Learned estimates of DFT results for materials that may not exist (not calculations)

[ML-r2SCAN] Al₂RhHf [Cmcm]: mean interband ε2 from 800 to 2500 nm = 29.2
[ML-r²SCAN+rVV10] Ba3Sr3Te4Se2 [P21/c], at 300 K: lattice thermal conductivity (c) = 3.7 W/(m K)
[ML-r2SCAN] Ga₃Pd₄La [R3̄m]: lowest plasmon = 12.6 eV
[ML-r2SCAN] RuRbNaF₆ [P312]: electron mass (in the ab plane) = 47 m_e
[ML-r2SCAN] In₂TiSc₃C₂ [P3m1]: daylight through a 10 nm film = 32.3 %
[ML-r²SCAN+U and HSE06] AlInF₆ [R3̄]: ionic permittivity = 3.17
[ML-r2SCAN] Sc3AsP2 [P-3m1]: mean sound speed = 4.58 km/s
[ML-r²SCAN+SOC] YGaSe2 [P63]: r2SCAN gap with the coupling = 0.76 eV
[ML-r2SCAN] TeP2 [Pa-3]: vibrational free energy (298 K) = -12 meV/atom
[ML-HSE06] Ca₄As₂S [Fd3̄m]: estimated least direct gap with spin-orbit coupling = 2.10 eV
[ML-r2SCAN] RhMg₂La [Cmcm]: elastic constant (C12) = 45 GPa
[ML-r2SCAN] Co2ZrS4 [Fd-3m]: interband ε2 (1.25 eV) = 9.7
[ML-r2SCAN] Pt₃Hg₂Fe₃Ti [I4/mmm]: plasmonic quality −ε1/ε2 at 633 nm = 0.14
[ML-r2SCAN] Mg12Sc6V5Ga13S3 [P1]: estimated band gap with spin-orbit coupling = 0.01 eV
[ML-r2SCAN] ScLaO₂Te [I4mm]: largest shear d = 44 pC/N
[ML-HSE06] Mg₈LiCsSb₂Se₆ [P3̄m1]: estimated band gap with spin-orbit coupling = 1.47 eV